| compound | space group | functional | imaginary part of the interband dielectric function at 1 eV |
|---|---|---|---|
| orthorhombic Sr₂Ga₃Al | Fmmm | ML-r2SCAN | 17.9 |